Estimated by a model fitted to DFT

We ran surrogate r2SCAN+rVV10 on a hexagonal TiSe(101̄0)/tetragonal PtS(101) junction (remark: this method failed a lab check: work of separation) and found that its interfacial work of separation is 1.7 J m-2.
When a hexagonal NbB₂(0001)/hexagonal Ba₄Ta₂O₉(0001) junction is calculated with surrogate r2SCAN+rVV10 (remark: this method failed a lab check: work of separation), the interfacial work of separation is 0.6 J m-2.
When ZrSiO₄(100) with an Al(111) overlayer is calculated with surrogate r2SCAN+rVV10 (remark: this method failed a lab check: a work of adhesion's change between two substrates), the interfacial work of separation is 0.9 J m-2.
We ran surrogate r2SCAN+rVV10 on Fm-3m Ir(111) on R-3m LiRhO2(0001) (remark: this method failed a lab check: work of separation) and found that its interfacial work of separation is 1 J m-2.